Machine-learning estimates, not calculations

With ML-r²SCAN+rVV10, we obtain for Tl(0001) on La2O3(0001) (A-type sesquioxide structure) (remark: this method failed a lab check: a work of adhesion's change between two substrates) an ideal work of separation of 0.46 J m-2.
With ML-r²SCAN+rVV10, we obtain for hexagonal YSi2(10-11) on a trigonal Si3N4(10-10) substrate (remark: this method failed a lab check: work of separation) an ideal work of separation of 1.86 J m-2.
Calculations on fcc Cu(100) on a hexagonal Ru(10-10) substrate with ML-r²SCAN+rVV10 yield an ideal work of separation of 3.98 J m-2.
Calculations on cubic Si(110) on an orthorhombic perovskite GdGaO3(001) substrate with ML-r²SCAN+rVV10 yield an ideal work of separation of 2.04 J m-2.
Calculations on tetragonal Ni2B(110) on a γ-Ni(111) substrate with ML-r²SCAN+rVV10 yield an ideal work of separation of 4.15 J m-2.
With ML-r²SCAN+rVV10, we obtain for Ga(010) on TiC(110) (rock salt structure) (remark: this method has passed no lab check, and failed one on pairs that react) an ideal work of separation of 3.34 J m-2.
Calculations on cubic YPd3(111) on an orthorhombic PtGe2(010) substrate with ML-r²SCAN+rVV10 yield an ideal work of separation of 2.6 J m-2.
With ML-r²SCAN+rVV10, we obtain for Fm-3m Cu(110) on Pbcm PbO(100) (remark: this method failed a lab check: work of separation) an ideal work of separation of 0.89 J m-2.
With ML-r²SCAN+rVV10, we obtain for cubic C(100) on a rhombohedral BaSnF6(10-10) substrate an ideal work of separation of 0.43 J m-2.
With ML-r²SCAN+rVV10, we obtain for orthorhombic Hf3AlN(010) on a MAX-phase Ti2GaN(0001) substrate an ideal work of separation of 3.96 J m-2.
With ML-r²SCAN+rVV10, we obtain for Pnma PtSi(011) on Pm-3m TmAu(111) an ideal work of separation of 3.04 J m-2.
Calculations on the TiAl(101)–BeAl2O4(100) interface with ML-r²SCAN+rVV10 (remark: this method failed a lab check: a work of adhesion's change between two substrates) yield an ideal work of separation of 1.86 J m-2.
Calculations on Pm-3m YAg(110) on Fd-3m C(100) with ML-r²SCAN+rVV10 (remark: this method failed a lab check: work of separation) yield an ideal work of separation of 3.05 J m-2.
With ML-r²SCAN+rVV10, we obtain for P42/mnm MoO2(100) on Ima2 Ca2Al2O5(110) (remark: this method failed a lab check: work of separation) an ideal work of separation of 1.22 J m-2.
Calculations on tetragonal FeNi(001) on a SiO2(001) [I-42d] substrate with ML-r²SCAN+rVV10 (remark: this method failed a lab check: work of separation) yield an ideal work of separation of 2.31 J m-2.
Calculations on P4mm PbTiO3(100) on Pnma SrCaSn(100) with ML-r²SCAN+rVV10 yield an ideal work of separation of 1.33 J m-2.
Calculations on tetragonal MoB(001) on an orthorhombic ZrGe2(021) substrate with ML-r²SCAN+rVV10 yield an ideal work of separation of 2.48 J m-2.
With ML-r²SCAN+rVV10, we obtain for cubic BaS(100) on an orthorhombic Ba2PdF6(100) substrate an ideal work of separation of 0.92 J m-2.
Calculations on rhombohedral AlF3(01-12) on a cubic Rb2O(110) substrate with ML-r²SCAN+rVV10 yield an ideal work of separation of 0.51 J m-2.
Calculations on hexagonal PdTe(10-10) on a chalcopyrite CaGeN2(001) substrate with ML-r²SCAN+rVV10 (remark: this method failed a lab check: work of separation) yield an ideal work of separation of 0.94 J m-2.
With ML-r²SCAN+rVV10, we obtain for tetragonal Zr2Si(001) on a MgCu2-type ScNi2(100) substrate an ideal work of separation of 4.03 J m-2.
Calculations on Pm-3n Mo3Ga(111) on Pm-3n V3Ge(111) with ML-r²SCAN+rVV10 yield an ideal work of separation of 5.65 J m-2.
With ML-r²SCAN+rVV10, we obtain for hexagonal TaS2(0001) on a tetragonal CuInSe2(101) substrate (remark: this method failed a lab check: work of separation) an ideal work of separation of 0.41 J m-2.
Calculations on cubic LaSn3(111) on a cubic CoAl(111) substrate with ML-r²SCAN+rVV10 yield an ideal work of separation of 3.15 J m-2.
Calculations on trigonal BaMg2As2(0001) on a rhombohedral Sr3P2O8(0001) substrate with ML-r²SCAN+rVV10 yield an ideal work of separation of 0.65 J m-2.
With ML-r²SCAN+rVV10, we obtain for face-centered cubic Rh(111) on a cubic TaIr3(100) substrate an ideal work of separation of 6 J m-2.
With ML-r²SCAN+rVV10, we obtain for cubic TiN(100) on a cubic SnTe(100) substrate (remark: this method failed a lab check: work of separation) an ideal work of separation of 0.71 J m-2.
With ML-r²SCAN+rVV10, we obtain for the Rh(111)–polar orthorhombic hafnia-structured ZrO2(100) interface (remark: this method failed a lab check: a work of adhesion's change between two substrates) an ideal work of separation of 1.6 J m-2.
Calculations on TiSi2(001) [Fddd] on a CdI2-type PdTe2(0001) substrate with ML-r²SCAN+rVV10 yield an ideal work of separation of 1.51 J m-2.
Calculations on hexagonal Zn(10-10) on a hexagonal ZrNi3(10-11) substrate with ML-r²SCAN+rVV10 yield an ideal work of separation of 3.7 J m-2.
With ML-r²SCAN+rVV10, we obtain for trigonal Sc2C(0001) on a cubic SrCl2(111) substrate (remark: this method failed a lab check: work of separation) an ideal work of separation of 0.7 J m-2.
Calculations on P4/mmm NbIr(110) on Pm-3m ErMg(110) with ML-r²SCAN+rVV10 yield an ideal work of separation of 3.49 J m-2.